Rough figures, taken from calculations and perturbed at random.

The approximate r2SCAN meta-GGA number for the dopant–vacancy binding energy (positive for a bound pair) of migration of the Au_{Ag}–V_{Ag} pair in Ag is 0.0 eV.
The value we adopt for the approximate r2SCAN meta-GGA dopant–vacancy binding energy (positive for a bound pair) of migration of the Mn_{Nb}–V_{Nb} pair in Nb is about 0.19 eV.
The entry for vanadium migration by the vacancy mechanism in Ni (Fm-3m, fcc, on Ni's site, paired with a vacancy of Ni) records the approximate r2SCAN meta-GGA dopant–vacancy binding energy (positive for a bound pair) as about -0.04 eV.
The short answer is that the approximate r2SCAN meta-GGA dopant–vacancy binding energy (positive for a bound pair) for migration of the Ag_{Ir}–V_{Ir} pair in Ir is about 0.15 eV.
For migration of the Ru_{Mo}–V_{Mo} pair in Mo, the approximate r2SCAN meta-GGA dopant–vacancy binding energy (positive for a bound pair) is 0.44 eV.
Going by approximate r2SCAN meta-GGA, the dopant–vacancy binding energy (positive for a bound pair) for migration of the Au_{Rh}–V_{Rh} pair in Rh should be 0.3 eV.
The approximate r2SCAN meta-GGA dopant–vacancy binding energy (positive for a bound pair) for migration of the Mn_{Ta}–V_{Ta} pair in bcc Ta is about 0.3 eV.
